RbV₃Mo₂O₁₄ in Cm, monoclinic
functional: ML-r²SCAN+U+rVV10, with HSE06's ε∞
static ε_r: 21.7

Ge₃Te₂S in Pmn2₁, orthorhombic
functional: ML-r²SCAN and r²SCAN+rVV10
static ε_r: 133